ML-r²SCAN gives In2Ti2O5 (#138) a modulus of rigidity of 24.8 GPa.